| formula | space group | functional | predicted energy gap [eV] |
|---|---|---|---|
| GdInUO6 | Pmmn, no. 59 | ML-r2SCAN | 1.90 |
| Ba13Be66 | P4/mmm, no. 123 | ML-r2SCAN+rVV10 | 0.00 |